Estimates from a network trained on simulations (not first-principles results).

ML-r2SCAN+rVV10 run on hexagonal CdS(11-20)/Ge2As2Te5(0001) (remark: this method failed a lab check) finished: work of separation = 0.30 J/m²
ML-r2SCAN+rVV10 run on NaCl(100)/ZnAl2O4(100), lattice match 2 (remark: this method failed a lab check) finished: work of separation = 0.91 J/m²
ML-r2SCAN+rVV10 run on hexagonal C(0001)/CdP2(100) (remark: this method failed a lab check) finished: work of separation = 0.30 J/m²
ML-r2SCAN+rVV10 run on RhSi(111)/TiSi2(010) [Cmcm] (remark: this method failed a lab check) finished: work of separation = 3.69 J/m²
ML-r2SCAN+rVV10 run on ZrH2(101)/BaSiN2(010) (remark: this method failed a lab check) finished: work of separation = 0.44 J/m²
ML-r2SCAN+rVV10 run on P63/mmc La(0001) on P63/mmc Al5C3N(0001) (remark: this method failed a lab check) finished: work of separation = 1.29 J/m²
ML-r2SCAN+rVV10 run on P-62m Pd2Ge(10-10) on Fm-3m Cu(100) (remark: this method failed a lab check) finished: work of separation = 3.02 J/m²
ML-r2SCAN+rVV10 run on Mo2C(101)/NaHF2(01-12) (remark: this method failed a lab check) finished: work of separation = 0.64 J/m²
ML-r2SCAN+rVV10 run on P-3m1 La2O3(01-11) on Fd-3m Ge(110), fit 4 (remark: this method failed a lab check) finished: work of separation = 1.01 J/m²
ML-r2SCAN+rVV10 run on YSi(010)/Li2O(111) (remark: this method failed a lab check) finished: work of separation = 0.60 J/m²
ML-r2SCAN+rVV10 run on Pm-3m Ca3SnO(100) on I4/m Ti5Se4(110) (remark: this method failed a lab check) finished: work of separation = 0.95 J/m²
ML-r2SCAN+rVV10 run on P-421c Pd4S(110) on Fm-3m Cu(100) (remark: this method failed a lab check) finished: work of separation = 3.41 J/m²